Surrogate-model predictions

CoB(210) covered by Ca(110) | estimated r2SCAN+rVV10 | W_sep 2.62 J/m^2
Pbcn Mo2C(101) on P21/m MoTe2(001) | estimated r2SCAN+rVV10 | W_sep 1.92 J/m^2